Estimated by a model fitted to DFT

According to ML-HSE06, the Sr_Al-Al_i pair in α-Al2O3 has a binding energy of the neutral pair of 7.77 eV.

At the surrogate HSE06 level, N on the O sublattice as a nearest neighbour of one Zr atom in place of a host O atom in Hf0.5Zr0.5O2 in hafnia's polar orthorhombic form, with Hf and Zr in alternate (001) planes (remark: shallow levels aren't counted) shows a (+5/+3) level measured from the valence band maximum of 2.5 eV.

According to estimated HSE06, the nearest-neighbour configuration of the Li_i defect and interstitial Cu in monoclinic HfO2 (remark: shallow levels aren't counted) has a (+3/+2) level measured from the valence band maximum of 2.11 eV.

At the ML-estimated HSE06 level, the nearest-neighbour configuration of the Zn_Si substitutional defect and a single Ag atom replacing Si in silicon shows a defect-pair binding energy for Ag_Si(0) + Zn_Si(-1) → Ag_Si–Zn_Si(-1) of 1.69 eV.

At the ML-predicted HSE06 level, gold substituting for carbon next to a tellurium atom occupying a carbon site in 4H-SiC (P63mc) (remark: shallow levels aren't counted) shows an energy of the 0/-1 transition below the conduction band bottom of 1.07 eV.